# Properties predicted by machine learning for known or invented materials

At the ML-PBEsol + spin-orbit coupling level, ZrIrGa (P-62m) shows a ρ(300 K) of 74 μΩ·cm. According to ML-r²SCAN+rVV10, Im-3m Li(111)/Fd-3m ZnGa2O4(100) (remark: this method failed a lab check) has a work of interfacial separation of 3.30 J/m². At the ML-r²SCAN level, C9H7NO4 (Pnma) shows an effective mass of electrons of 6.0 mₑ. At the ML-r²SCAN with hybrid band edges level, the a-Nb0.7In0.3O2.2/1L-MoS2 interface (remark: a learned potential made the glass; this method failed a lab check) shows an electron barrier height of 0.61 eV. According to ML-HSE06 + spin-orbit coupling, the interface of ZnCdSe (Zn content 68.75%) with Zn0.5625Mg0.4375Se0.75Te0.25, strained to InP (001) (remark: this method failed a lab check) has a valence band offset of Zn0.6875Cd0.3125Se with respect to Zn0.5625Mg0.4375Se0.75Te0.25 of -0.03 eV. At the ML-r²SCAN+rVV10 level, CaAgSb (Pnma) shows a modulus of elasticity in shear of 28.7 GPa. According to ML-HSE, NiV2TiO8 (P-3) has an optical dielectric constant of 4.28. At the ML-r²SCAN level, YPd5Sn3 (Cmcm) shows a ρ(300 K) of 48 μΩ·cm. According to ML-r²SCAN, Na6MnSe4 (P63mc) (calculated at 300 K) has an isotopically pure lattice thermal conductivity of 1.01 W/(m·K). At the ML-HSE06 + spin-orbit coupling level, the interface of ZnCdSe (Zn content 68.75%) with SiGe (Ge content 37.5%), strained to In0.125Ga0.875As (110) (remark: this method failed a lab check) shows a conduction band offset of Si0.625Ge0.375 with respect to Zn0.6875Cd0.3125Se of -0.02 eV. At the ML-r²SCAN level, MoCrNiRh (Pmmm) shows a modulus of elasticity in shear of 122 GPa. According to ML-r²SCAN, CsRbZrTe3 (P21/c) has an effective mass of holes of 0.80 mₑ. At the ML-r²SCAN level, the (102) facet of Mg4Zn9Ag6Sn9 (P4/mmm) shows a work function Φ of 4.20 eV. At the ML-r²SCAN level, ordered Ba0.5Sr0.5YAlCO6 (Cm) shows a modulus of elasticity in shear of 78 GPa. At the ML-r²SCAN level, NiSi on AlGaSb2(001) shows an interfacial energy γ of 1.07 J/m². At the ML-r²SCAN level, Ba4Ga2O (I-4) shows a B0 of 24.4 GPa.